Machine-learning estimates, not calculations

film of tetragonal ditungsten boride (101) on tetragonal magnesium fluoride (110) / estimated r²SCAN+rVV10 (remark: this method failed a lab check: work of separation) / work of separation W_sep 0.9 J/m2
film of α-CdP2 (100) on rosiaite-type lead metaantimonate (10-12) / estimated r²SCAN+rVV10 / work of separation W_sep 1.3 J/m2
Cmcm ZrSi2(021) on R3m Sb2TeSe2(0001) / estimated r²SCAN+rVV10 (remark: this method failed a lab check: work of separation) / work of separation W_sep 0.5 J/m2
iridium (001) in contact with C49-structured hafnium disilicide (101) / estimated r²SCAN+rVV10 (remark: this method has passed no lab check, and failed one on pairs that react) / work of separation W_sep 5.1 J/m2
R-3m KLaO2(10-14) on I41/a CaWO4(001) / estimated r²SCAN+rVV10 / work of separation W_sep 0.8 J/m2
calcium (111) in contact with TiAl-terminated antiperovskite-structured Ti3AlC (111) / estimated r²SCAN+rVV10 (remark: this method has passed no lab check, and failed one on pairs that react) / work of separation W_sep 2 J/m2
film of orthorhombic YGe3 (001) on perovskite SrBiO3 (011) / estimated r²SCAN+rVV10 (remark: this method failed a lab check: work of separation) / work of separation W_sep 2.1 J/m2
P3121 BaZnO2(01-12) on P42/ncm AuBr(001) / estimated r²SCAN+rVV10 / work of separation W_sep 0.4 J/m2
film of hexagonal Sc5Si3 (0001) on WC-type zirconium monotelluride (11-20) / estimated r²SCAN+rVV10 / work of separation W_sep 2.2 J/m2
film of hexagonal hafnium (0001) on cubic rubidium sulfide (111) / estimated r²SCAN+rVV10 (remark: this method failed a lab check: work of separation) / work of separation W_sep 0.7 J/m2
film of cubic CsHgF3 (100) on orthorhombic yttrium fluoride (010) / estimated r²SCAN+rVV10 / work of separation W_sep 0.5 J/m2
film of NaTl-type LiGa (110) on monoclinic Ta2Se3 (10-1) / estimated r²SCAN+rVV10 / work of separation W_sep 0.6 J/m2